CrIrAl2 (Fm-3m), pair of Al_Cr and Cr_Al antisite defects, charge: 0
functional: ML-r2SCAN
energy to exchange two nearby atoms: 0.7 eV

Zr2SiN4 (Fd-3m), pair of Zr_Si and Si_Zr antisite defects, charge: 0
functional: ML-r2SCAN
energy to exchange two nearby atoms: 0.8 eV

Ni4V9O27 (P1), Ni and V on each other's sites, charge: 0
functional: ML-r2SCAN+U
energy to exchange two nearby atoms: 1.2 eV

Pt2Mg3 (P6_3/mmc), pair of Pt_Mg and Mg_Pt antisite defects, charge: 0
functional: ML-r2SCAN
energy to exchange two nearby atoms: 2.0 eV

HfGe3 (I4/mmm), pair of Ge_Hf and Hf_Ge antisite defects, charge: 0
functional: ML-r2SCAN
energy to exchange two nearby atoms: 2.2 eV

Mg4Te3Se (P-4m2), Mg and Te on each other's sites, charge: 0
functional: ML-r2SCAN+rVV10
energy to exchange two nearby atoms: 6.6 eV

SrLa7GaAl7O24 (R3), pair of Al_Ga and Ga_Al antisite defects, charge: 0
functional: ML-r2SCAN
energy to exchange two nearby atoms: -0.3 eV

Cs9Te2 (I4_1/amd), pair of Te_Cs and Cs_Te antisite defects, charge: 0
functional: ML-r2SCAN
energy to exchange two nearby atoms: 2.0 eV

HgMgCuF6 (P-31c), pair of Mg_Cu and Cu_Mg antisite defects, charge: 0
functional: ML-r2SCAN+U
energy to exchange two nearby atoms: 0.3 eV

Mg6Cd9Te5Se10 (Imm2), pair of Se_Te and Te_Se antisite defects, charge: 0
functional: ML-r2SCAN
energy to exchange two nearby atoms: -0.1 eV

C10H16CdN6NiO2 (C2/c), pair of C_N and N_C antisite defects, charge: 0
functional: ML-r2SCAN
energy to exchange two nearby atoms: 0.9 eV

Ru2CrBi (Fm-3m), Cr and Bi on each other's sites, charge: 0
functional: ML-r2SCAN
energy to exchange two nearby atoms: 1.0 eV

TmHgGa (P63mc), Hg and Ga on each other's sites, charge: 0
functional: ML-r2SCAN
energy to exchange two nearby atoms: 0.7 eV

Nb2CuGa3 (P6_3/mmc), pair of Ga_Cu and Cu_Ga antisite defects, charge: 0
functional: ML-r2SCAN
energy to exchange two nearby atoms: 0.9 eV

Ni4RhTaO8 (Immm), Rh and Ta on each other's sites, charge: 0
functional: ML-r2SCAN+U
energy to exchange two nearby atoms: 0.2 eV

Ca3Al2Sn2 (Immm), pair of Al_Sn and Sn_Al antisite defects, charge: 0
functional: ML-r2SCAN
energy to exchange two nearby atoms: 0.7 eV

LaAuInGa (F-43m), pair of Au_Ga and Ga_Au antisite defects, charge: 0
functional: ML-r2SCAN
energy to exchange two nearby atoms: 0.1 eV

YPd2Mn2 (I4/mmm), pair of Mn_Pd and Pd_Mn antisite defects, charge: 0
functional: ML-r2SCAN
energy to exchange two nearby atoms: 0.7 eV

In3YTe6 (R-3), pair of In_Y and Y_In antisite defects, charge: 0
functional: ML-r2SCAN
energy to exchange two nearby atoms: 0.2 eV

TiNb2C (C2/m), pair of Ti_Nb and Nb_Ti antisite defects, charge: 0
functional: ML-r2SCAN
energy to exchange two nearby atoms: -0.1 eV

Mo2AlC (R-3m), Al and Mo on each other's sites, charge: 0
functional: ML-r2SCAN
energy to exchange two nearby atoms: 1.6 eV

suredaite (PbSnS3), pair of Pb_Sn and Sn_Pb antisite defects, charge: 0
functional: ML-r2SCAN+rVV10
energy to exchange two nearby atoms: 1.6 eV

NbVMoFe (F-43m), pair of Mo_Nb and Nb_Mo antisite defects, charge: 0
functional: ML-r2SCAN
energy to exchange two nearby atoms: -0.2 eV

ZrNi3 (P6_3/mmc), pair of Ni_Zr and Zr_Ni antisite defects, charge: 0
functional: ML-r2SCAN
energy to exchange two nearby atoms: 3.5 eV